Properties predicted by machine learning (not first-principles results).

We ran ML-DFT-r2SCAN on monoclinic Ba₄Sb₂O₉ [P2₁/c, No. 14] and found that its energy of zero-point lattice vibrations is 53.6 meV/atom.